crystal	theory	remark	valence band offset ΔEv (positive if lower in the second layer) [eV]
PbSnₓTi₁₋ₓO₃ (x = 0.5)/NaTaₓSb₁₋ₓO₃ (x = 0.5) heterojunction, coherently strained to (001)-oriented NdGaO₃	an ML model of a dielectric-dependent hybrid with spin–orbit coupling	this method failed a lab check	1.62
BaSnₓTi₁₋ₓO₃ (x = 0.25)/PbTiO₃ heterojunction, coherently strained to (001)-oriented AgNbO₃	an ML model of a dielectric-dependent hybrid with spin–orbit coupling	this method failed a lab check	-1.21
Ba₀.₅Ca₀.₅Hf₀.₂₅Ti₀.₇₅O₃/Sr₀.₅Ca₀.₅Zr₀.₂₅Sn₀.₇₅O₃ heterojunction, coherently strained to (001)-oriented SrTiO₃	an ML model of a dielectric-dependent hybrid with spin–orbit coupling	this method failed a lab check	0.77
NaTaO₃/CaHfO₃ heterojunction, coherently strained to (001)-oriented LaGaO₃	an ML model of a dielectric-dependent hybrid with spin–orbit coupling	this method failed a lab check	-0.01